Values estimated by a neural network for possibly hypothetical materials (not first-principles results)

Within ML-HSE, LaAuO3 in Cmcm, No. 63 is found to have an estimated bandgap energy of 3.1 eV.
Within ML-GW (G0W0 from r2SCAN), CaAlO(GaO3) in Ccc2, No. 37 is found to have an estimated bandgap energy of 6.7 eV.
Within ML-HSE, Cs2Li3NbAl2Te3Se5 in P2_1/c, No. 14 is found to have an estimated bandgap energy of 1.9 eV.
RaNiC2N4 in R3, No. 146 was studied in ML-HSE, where its estimated bandgap energy equals 3.3 eV.
Within ML-HSE, Gd8AgGa7O24 in P2_1/m, No. 11 is found to have an estimated bandgap energy of 1.6 eV.
Within ML-HSE, NaLiNi3BiO8 in I-4m2, No. 119 is found to have an estimated bandgap energy of 0.5 eV.
MgZn6CdTe2S6 in Imm2 was studied in ML-DD-RSH-CAM with spin-orbit coupling, where its estimated bandgap energy equals 2.8 eV.
Within ML-HSE, KLa2AgS4 in Cmcm is found to have an estimated bandgap energy of 2.3 eV.
Within ML-HSE, YFeWS6 in Pna2_1, No. 33 is found to have an estimated bandgap energy of 1.3 eV.
Rb2Sn2Si2O7 in P-3m1, No. 164 was studied in ML-HSE, where its estimated bandgap energy equals 3.9 eV.
Within ML-HSE, RbHgBrF in R3m, No. 160 is found to have an estimated bandgap energy of 2.1 eV.
Mg4HgCd2ZnSb16 in P1, No. 1 was studied in ML-HSE, where its estimated bandgap energy equals 1.0 eV.
Within ML-HSE, La7Ge2Ir2O19 in P-1, No. 2 is found to have an estimated bandgap energy of 1.3 eV.
BaTa2N8 in C2/c was studied in ML-HSE, where its estimated bandgap energy equals 2.2 eV.
RbNa2ErBr4Cl2 in C2 was studied in ML-HSE (remark: 4f levels left out), where its estimated bandgap energy equals 5.9 eV.
Within ML-G0W0 with spin-orbit coupling, Fr2PH in Cmcm is found to have an estimated bandgap energy of 1.7 eV.